Estimated by a model fitted to DFT

Task: estimate the ML-predicted r2SCAN+rVV10 result for cubic MgAg(111) with a hexagonal Re(10-10) overlayer.
Answer: work per unit area to separate the interface into two free surfaces 2.89 J/m2

Task: estimate the ML-predicted r2SCAN+rVV10 result for cubic Co(110) with a cubic Co2MnSi(111) overlayer.
Answer: work per unit area to separate the interface into two free surfaces 5.05 J/m2

Q: What does ML-predicted r2SCAN+rVV10 give for cubic YMg(110) with an orthorhombic ScGe2(021) overlayer?
A: The work per unit area to separate the interface into two free surfaces is 2.81 J/m2.

Q: What does ML-predicted r2SCAN+rVV10 give for a Ga(010)/O-ended PtCoO2(0001) (delafossite structure) stack (remark: this method has passed no lab check, and failed one on pairs that react)?
A: The reversible work per unit area to separate the interface into two free surfaces is 3.14 J/m2.

Q: What does ML-predicted r2SCAN+rVV10 give for orthorhombic Cr3C2(101) with a cubic MgPd(110) overlayer?
A: The work per unit area to separate the interface into two free surfaces is 2.96 J/m2.

Q: What does ML-predicted r2SCAN+rVV10 give for hexagonal Ru(10-10) with a cubic LaZn(110) overlayer?
A: The work per unit area to separate the interface into two free surfaces is 3.73 J/m2.

Task: estimate the ML-predicted r2SCAN+rVV10 result for hexagonal SrCuAs(10-10) with a cubic GeTe(100) overlayer.
Answer: work per unit area to separate the interface into two free surfaces 0.98 J/m2

Q: What does ML-predicted r2SCAN+rVV10 give for rhombohedral Ca2PI(0001) with a hexagonal Y5Si3(0001) overlayer (remark: this method failed a lab check: work of separation)?
A: The work per unit area to separate the interface into two free surfaces is 0.64 J/m2.

Q: What does ML-predicted r2SCAN+rVV10 give for tetragonal WB(001) with a cubic V3Si(100) overlayer?
A: The work per unit area to separate the interface into two free surfaces is 4.35 J/m2.

Task: estimate the ML-predicted r2SCAN+rVV10 result for rhombohedral RbSmSe2(10-14) with a hexagonal AlTi4N3(0001) overlayer (remark: this method failed a lab check: work of separation).
Answer: work per unit area to separate the interface into two free surfaces 1.78 J/m2

Task: estimate the ML-predicted r2SCAN+rVV10 result for rhombohedral ZnPtF6(01-12) with an orthorhombic NbB(010) overlayer (remark: this method failed a lab check: work of separation).
Answer: work per unit area to separate the interface into two free surfaces 4.83 J/m2

Task: estimate the ML-predicted r2SCAN+rVV10 result for monoclinic NbTe2(20-1) with a tetragonal TiGa3(001) overlayer.
Answer: work per unit area to separate the interface into two free surfaces 1.3 J/m2